Neural-network predictions for known or invented materials (not simulated directly):

With ML-DFT-HSE06, we obtain for KAsO3 (space group R3c) a predicted bandgap of 4.0 eV.

With ML-DFT-HSE06, we obtain for Y5P4S (space group I4/mmm) a predicted bandgap of 0.0 eV.

Calculations on Ag2GeTeSe2 (space group Cc) with ML-DFT-HSE06 yield a predicted bandgap of 0.9 eV.

With ML-DFT-HSE06, we obtain for BF3 (space group P63/m) a predicted bandgap of 10.5 eV.

Calculations on monoclinic barium yttrium telluride BaY$_2$Te$_4$ (space group P2/m) with ML-DD-RSH-CAM with spin-orbit coupling yield a predicted bandgap of 1.5 eV.

Calculations on SrEuAg2Te2Cl2 (space group P4mm) with ML-DFT-HSE06 yield a predicted bandgap of 2.0 eV.

With ML-DFT-HSE06, we obtain for Nb2Se (space group P4/nmm) a predicted bandgap of 0.0 eV.

Calculations on monoclinic dysprosium platinum fluoride DyPtF$_7$ (space group P2$_1$/c) with ML-DFT-HSE06 (remark: 4f levels left out) yield a predicted bandgap of 4.7 eV.

Calculations on triclinic Cs$_3$Ag(PO$_4$)$_2$ (space group P$\bar{1}$) with ML-DFT-HSE06 yield a predicted bandgap of 2.2 eV.

Calculations on monoclinic strontium yttrium silver selenide SrYAgSe$_3$ (space group C2/m) with ML-DFT-HSE06 yield a predicted bandgap of 1.4 eV.

With ML-HSEsol, we obtain for orthorhombic cesium lanthanum zinc telluride CsLaZnTe$_3$ (space group Cmcm) a predicted bandgap of 2.2 eV.

With ML-DFT-HSE06, we obtain for triclinic CaFe$_2$(CO$_3$)$_4$ (space group P$\bar{1}$) a predicted bandgap of 3.5 eV.